{"formula": "Na2MgZnSb2", "sg": "C2/m", "case": "at 300 K", "xc": "ML-r2SCAN+rVV10", "isochoric heat capacity per unit volume [MJ/(m³ K)]": 1.52}
{"formula": "SrSnIrO6", "sg": "P-31c, No. 163", "case": "at 300 kelvin", "xc": "ML-r2SCAN", "isochoric heat capacity per unit volume [MJ/(m³ K)]": 2.19}